Approximate values from a learned model (not calculations).

ML-r²SCAN predicts that monoclinic SnMnAl in P2₁/m has a smallest intraband plasma frequency of 2.89 eV.

ML-r²SCAN predicts that tetragonal Co₃Fe₂Ta₂B₃ in P4mm has a smallest intraband plasma frequency of 2.12 eV.